At the ML-r²SCAN+rVV10 level, amorphous Mg45W44Zn11 oxide (remark: a learned potential made the glass) shows an average coordination number of the cations of 5.0.